| Formula | Symmetry | Case | Functional | Result |
|---|---|---|---|---|
| orthorhombic lead hydroxide iodide (Pb(OH)I) | Pnma | - | ML-r2SCAN | highest polar longitudinal frequency 3574 cm-1 |
| orthorhombic SeBr3Cl | Pmn2_1 | - | ML-r2SCAN+rVV10 shifted to the HSE06 gap | direct absorption at 589 nm 0 per μm |
| monoclinic BeTl2GaCuS6 | P2_1/m | - | ML-HSE06 | volume 23 Å³ per atom |
| CuGe6Al2 | Fmmm | - | ML-r2SCAN | sunlight absorbed by an opaque piece 47 % |
| Mn4Tl6In2Co3I22 | P-1 | - | ML-r2SCAN+U | electron density of states mass 4 m_e |
| AlInN2(010) [wurtzite (10-10)]/AlP(111)A heterojunction, coincidence cell 2 | - | - | ML-r2SCAN+rVV10 with HSE06 band edges | conduction offset (film less substrate) -0.5 eV |
| monoclinic TlSn3SbTe5 | Cm | neutral V_Te defect | ML-r2SCAN+rVV10 | change of the net moment by a vacancy 0.00 μB |
| tetragonal AgAu14In | P4/mmm | - | ML-r2SCAN | rms Fermi velocity 12 ×10⁵ m/s |
| cubic caesium pertechnetate (CsTcO4) | F-43m | - | ML-PBE0 | estimated least direct gap 6.1 eV |
| monoclinic Sr2Sc2(Nd2O5)(NdO3)2 | C2/c | - | ML-r2SCAN | reflectance below the gap 0.12 |
| trigonal Ga4Fe2O9 | P-3c1 | at a temperature of 300 K | ML-r2SCAN+U | median lifetime (heat carriers) 13 ps |
| orthorhombic GaAgSn7S9 | Pnma | at a temperature of 300 K | ML-r2SCAN+rVV10 | frequency below which heat is carried (50%) 27 cm-1 |
| orthorhombic NaCdAsO4(110) | Cmcm | - | ML-r2SCAN | filled surface states above valence top 0.30 eV |
| orthorhombic Ag2SnSe3 | Imm2 | - | ML-r2SCAN+rVV10 | interband ε2 (1 eV) 5.3 |
| trigonal KNaCrO4 | P3m1 | - | ML-r2SCAN shifted to the HSE06 gap | birefringence at long wavelengths 0.014 |
| tetragonal Mg2FeO3Cl(100) | P4/nmm | from the bulk band edges | ML-HSE06 | electron affinity 2.9 eV |